Predictions of a model fitted to DFT for materials that may not exist

- Ti3In4C6 (#166): ML-r2SCAN solar absorptance αs (opaque) 51.5 %
- YCuAu4 (#12): ML-r2SCAN solar absorptance αs (opaque) 37.0 %
- CaPtSi2 (#63): ML-r2SCAN solar absorptance αs (opaque) 45.0 %
- SrSn4Ag8 (#139): ML-r2SCAN solar absorptance αs (opaque) 31.1 %
- CaZn2Al (#63): ML-r2SCAN solar absorptance αs (opaque) 36.5 %
- Y2Ni4In3Ge (#115): ML-r2SCAN solar absorptance αs (opaque) 39.8 %
- W2SiGe (P4mm): ML-r2SCAN solar absorptance αs (opaque) 47.7 %
- Ba4Sr4Cu2PdPt4Au (#2): ML-r2SCAN solar absorptance αs (opaque) 53.8 %
- YPtZn2 (#225): ML-r2SCAN solar absorptance αs (opaque) 40.9 %
- Zr12AgZn3 (#123): ML-r2SCAN solar absorptance αs (opaque) 35.7 %
- Tc3Zr2In3 (#47): ML-r2SCAN solar absorptance αs (opaque) 43.9 %
- Co15CuB16 (#6): ML-r2SCAN solar absorptance αs (opaque) 44.9 %